Wherever a method is named below, the value is a machine-learned estimate of what it would give, not a calculation or measurement. Some random noise has been added.

We report the ML-r2SCAN work of separation (relaxed separated slabs minus the joined interface, per unit area, with the impurity on its preferred side) for a layer of Sb(0001) on a substrate of TiSi2(111) (C54 structure) with 1.29 ML of F sandwiched between them (remark: not checked against measurements) as about 0.0 J/m².
Note that the ML-r2SCAN relaxed work of separation for a layer of In(101) on a substrate of MgF2(110) (rutile structure) with S at 13.1 atoms per nm² sandwiched between them (remark: not checked against measurements) is about 0.3 J/m².
We consider a layer of Ir(111) on a substrate of Sr-ended orthorhombic perovskite-type SrHfO3(010) with Mg at a dose of 1.0e15 cm^-2 sandwiched between them (remark: this method failed a lab check: a work of adhesion's change between two substrates), for which the ML-r2SCAN+rVV10 work of separation after relaxation is 0.8 J/m².
As for NiGe(210) (MnP structure) coated with Cu(111), with 8.0e14 atoms/cm² of F at the boundary (remark: not checked against measurements), the interfacial work of separation (both surfaces relaxed, impurity retained by the one that binds it more strongly) with ML-r2SCAN comes out at 0.98 J/m².
With ML-r2SCAN+rVV10, the work of separation (relaxed, with the impurity staying on whichever surface gives the lower energy) for Ir(111)/GaN(10-10) (wurtzite structure) with 14.2 atoms of P per square nanometre between film and substrate (remark: this method failed its lab check) is about 1.3 J/m².
According to ML-r2SCAN+rVV10, the work of separation (relaxed separated slabs minus the joined interface, per unit area, with the impurity on its preferred side) for the Nb(110)-on-tugarinovite-type MoO2(010) interface carrying C impurities at 2.5e14 cm⁻² (remark: this method has passed no lab check, and failed one on pairs that react) equals 3.1 J/m2.
The ML-r2SCAN+rVV10 data give the relaxed work of adhesion for the Rh(111)-on-rutile-type IrO2(101) interface carrying 11.2 atoms/nm² of C (remark: this method has passed no lab check, and failed one on pairs that react) as 3.3 J/m².
Using ML-r2SCAN+rVV10, we find that the relaxed separation work for the Cu(111)/Ta3N5(011) (pseudobrookite structure) boundary decorated with O at 3/4 monolayer coverage (remark: this method failed its lab check) is 1.4 J/m2.
The value we adopt for the ML-r2SCAN+rVV10 relaxed interfacial work of separation of an interface holding 12.1 Ti atoms per square nanometre between Pd(111) and polar orthorhombic hafnia-type ZrO2(110) (remark: this method failed a lab check: a work of adhesion's change between two substrates) is 2.0 J/m².
